Pt₂Ge₃(0001) surface in R3̄c by ML-r2SCAN meta-GGA -> E_surf 0.84 J m-2
Ac₂Nb₆GeO₁₀(010) surface in Pmm2 by ML-r2SCAN meta-GGA -> E_surf 1.21 J m-2
VRhIr₂(113) surface in P4/mmm by ML-r2SCAN meta-GGA -> E_surf 2.97 J m-2
YGaO₃(120) surface in Pmc2₁ by ML-r2SCAN meta-GGA -> E_surf 1.40 J m-2
K₃BiSe₃(100) surface in P2₁3 by ML-r²SCAN+rVV10 -> E_surf 0.30 J m-2
Rb₄Zn₂OS₃(001) surface in Cm by ML-r2SCAN meta-GGA -> E_surf 0.22 J m-2
C₁₃H₁₂O₄(101̄) surface in P2₁ by ML-r2SCAN meta-GGA -> E_surf 0.07 J m-2
ideal β-cristobalite GaPO₄(110) surface by ML-r²SCAN+rVV10 -> E_surf 1.02 J m-2
MnIr4 in C2/m, (11-1) surface by ML-r2SCAN meta-GGA -> E_surf 2.67 J m-2
Si3ZnN in Cmcm, (011) surface by ML-r²SCAN+rVV10 -> E_surf 1.15 J m-2
YbLu₃Se₂S₃(0001) surface in P3̄1m by ML-r²SCAN+rVV10 -> E_surf 0.71 J m-2
Rb2Si4O9 in P63/m, (10-11) surface by ML-r2SCAN meta-GGA -> E_surf 1.14 J m-2
Mg₂Al₇(100) surface in C2/m by ML-DFT (PBEsol) -> E_surf 0.88 J m-2
Mg₃SbP(110) surface in Pm3̄m by ML-r2SCAN meta-GGA -> E_surf 0.70 J m-2
Ta₅InSe₈(001) surface in P2/m by ML-r2SCAN meta-GGA -> E_surf 0.11 J m-2
InTh₂TaO₈(001) surface in I4̄2m by ML-r2SCAN meta-GGA -> E_surf 1.16 J m-2
YNi3Pd2Au in I4/mmm, (116) surface by ML-r2SCAN meta-GGA -> E_surf 1.58 J m-2
FeNi₆Ge(100) surface in P4/mmm by ML-r2SCAN meta-GGA -> E_surf 2.29 J m-2
Cr₃H(101̄0) surface in P6₃/mmc by ML-r2SCAN meta-GGA -> E_surf 1.82 J m-2
Ga₃LaP₄(110) surface in P4̄3m by ML-r²SCAN+rVV10 -> E_surf 0.72 J m-2
Sr3LaO4 in I4/mmm, (001) surface by ML-r²SCAN+rVV10 -> E_surf 0.70 J m-2
Li₄Al₂Ti₅Nb₄O₂₅(010) surface in Cmc2₁ by ML-r2SCAN meta-GGA -> E_surf 0.96 J m-2
Y₂Cu₂Al(221) surface in P4/mbm by ML-r²SCAN+rVV10 -> E_surf 1.47 J m-2
Ca2Ni3 in Fdd2, (111) surface by ML-r2SCAN meta-GGA -> E_surf 0.97 J m-2